Estimated by a model fitted to DFT

When Ga on Zr's site next to O on Zr's site in monoclinic ZrO2 is calculated with ML-HSE06 (remark: shallow levels aren't counted), the transition level above valence band (-1/-2) is 3.43 eV.
When a Sr_Hf substitution beside Na substituting for Hf in monoclinic HfO2 is calculated with ML-HSE06 (remark: shallow levels aren't counted), the -3/-5 level, VBM-referenced is 2.54 eV.
We ran estimated HSE06 on the Na_Al-Sn_Al pair in 2H-AlN (remark: shallow levels aren't counted) and found that its ε(+2/+1) − E_V is 0.03 eV.
We ran estimated HSE06 on the nearest-neighbour configuration of a vacancy left by a missing Ga atom and the Si_Ga substitutional defect in wurtzite GaN [P63mc] (remark: shallow levels aren't counted) and found that its thermodynamic 0/-1 level above the valence band is 1.49 eV.